Surrogate-model predictions

Within ML-predicted DFT-HSE06, a complex of Zn substituting for Ga and Ta substituting for Ga (Zn_Ga–Ta_Ga) in GaSb is found to have a binding energy (positive if they attract) (Ta_Ga(0) + Zn_Ga(-1) + h⁺ → Ta_Ga–Zn_Ga(0)) of 0.05 eV.
Mo_i migration in tetragonal TiO2 (space group I41/amd, #141) (anatase, charge state +3) was studied in ML-DFT-r2SCAN, where its migration barrier equals 1.43 eV.
Within ML-DFT-HSE06, Re_i migration in orthorhombic Si2N2O (space group Cmc21, #36) (orthorhombic, charge state +3) is found to have a migration barrier of 1.09 eV.
Within estimated DFT-HSE06, a complex of O substituting for As and I substituting for As (O_As–I_As) in c-BAs is found to have a binding energy (positive if they attract) (I_As(+2) + O_As(-1) → I_As–O_As(+1)) of 1.6 eV.
Within ML-DFT-HSE06, a complex of F substituting for Te and Ba substituting for Cd (F_Te–Ba_Cd) in CdTe (remark: shallow levels aren't counted) is found to have a transition level above valence band (+1/-1) of 1.38 eV.
Within ML-predicted DFT-HSE06, a complex of the F interstitial and the Cu interstitial (F_i–Cu_i) in rutile GeO2 (space group P42/mnm, #136) is found to have a binding energy (positive if they attract) (Cu_i(+2) + F_i(0) → Cu_i–F_i(+2)) of 0.75 eV.
Be_i migration in GaAs (charge state 0) was studied in ML-predicted DFT-HSE06, where its migration barrier equals 0.85 eV.
A complex of a vacant Zr site and B substituting for Si (Vac_Zr–B_Si) in zircon (ZrSiO4) was studied in surrogate DFT-HSE06, where its binding energy (positive if they attract) (B_Si(0) + v_Zr(+1) → B_Si–v_Zr(+1)) equals 1.22 eV.
As on Al's site next to P on O's site in α-Al2O3 (space group R-3c) was studied in ML-estimated DFT-HSE06, where its binding energy (positive if they attract) (Fermi level at mid-gap) equals 2.81 eV.
Within estimated DFT-HSE06, a complex of Pd at a substitutional site and Li at a substitutional site (Pd_Si–Li_Si) in Si is found to have a binding energy (positive if they attract) (Li_Si(-1) + Pd_Si(0) → Li_Si–Pd_Si(-1)) of 2.03 eV.
Within estimated DFT-HSE06, B on Zr's site next to a vacancy of Zr in monoclinic ZrO2 (space group P21/c) (remark: shallow levels aren't counted) is found to have a transition level above valence band (0/-1) of 1.25 eV.
B on Hf's site next to interstitial Cu in monoclinic HfO2 (space group P21/c) was studied in ML-DFT-HSE06, where its binding energy (positive if they attract) (B_Hf(-1) + Cu_i(+2) → B_Hf–Cu_i(+1)) equals 2.1 eV.
Within surrogate DFT-HSE06, P on Ga's site next to interstitial Co in β-Ga2O3 (space group C2/m) is found to have a binding energy (positive if they attract) (between neutral defects) of 0.6 eV.
Within ML-DFT-HSE06, a complex of Sc substituting for Ga and Cd substituting for Ga (Sc_Ga–Cd_Ga) in monoclinic ZnGaInO4 (space group P2/m, #10) (ordered alloy structure) (remark: shallow levels aren't counted) is found to have a transition level above valence band (0/-1) of 0.64 eV.
Within ML-DFT-HSE06, B on Ge's site next to In on Si's site in zinc-blende SiGe (space group F-43m) (an ordered alloy) is found to have a binding energy (positive if they attract) (B_Ge(-1) + In_Si(-1) → B_Ge–In_Si(-2)) of -0.15 eV.
As on Ca's site next to Ca on F's site in CaF2 (space group Fm-3m) was studied in ML-estimated DFT-HSE06, where its binding energy (positive if they attract) (between neutral defects) equals 5.18 eV.